IrNiGa2CrO9 in P2/m / ML-r²SCAN+U (remark: without LO-TO splitting) / top optical phonon 754 cm⁻¹
Er2S3O12 in Ia-3d / ML-PBE0 (remark: without LO-TO splitting) / top optical phonon 1297 cm⁻¹